Approximate values: calculated results with some random noise added.

For reference, the approximate HSE06 E_b for neutral pair from neutral constituents (positive means attraction) for the lithium–platinum complex (Li_i–Pt_Si) in silicon is 0.92 eV.
Going by approximate r2SCAN, the segregation energy at the most favorable site for Pb solute in Ti at 600 K should be about -0.33 eV.
Within approximate r2SCAN, the solute-vacancy binding energy (positive when binding is favorable) for migration of the Zn_Ti–V_Ti pair in hcp titanium (P63/mmc, #194) comes to 0.05 eV.
For reference, the approximate HSE06 E_b for neutral pair from neutral constituents (positive means attraction) for a vacancy of Al next to interstitial H in zinc-blende AlAs (F-43m) (remark: v_Al–H_i can rearrange into a lower defect; v_Al can rearrange into a lower defect) is about 3.08 eV.
Modelling O as an interstitial at the interface of GaAs on Ge(110) (1.46×10¹⁴ per cm²) with approximate HSE06, one finds that the change in the band offsets of GaAs relative to Ge is 0.0 eV.
When N on O's site next to Y on Hf's site in HfZrO4 (Pc, an ordered alloy) is treated with approximate HSE06, the metastable charge-state transition level (0/-) under the CBM is 3.21 eV.
The E_b for (N_C-S_C)^{+} formed from N_C^{+} + S_C^{0} (positive means attraction) obtained with approximate HSE06 for the sulfur–nitrogen complex (S_C–N_C) in 4H-silicon carbide is 0.2 eV.
The segregation energy at the most favorable site for As in Al at 400 K, according to approximate r2SCAN, is -0.81 eV.
When N on S's site next to a vacancy of S in 2H-WS2 (P63/mmc) is treated with approximate HSE06, the E_b for neutral pair from neutral constituents (positive means attraction) is 0.9 eV.
In this work, the separation work for a film of RbBr (110) (Fm-3m) on GaAs (110) (F-43m) at the approximate r²SCAN+rVV10 level is 0.17 J m-2.
Entry for a Σ11(113) grain boundary in Cu with B in hole 1 and Si for its tight atom: approximate r²SCAN (Ansatz, relaxing) per-defect segregation energy = -0.27 eV.
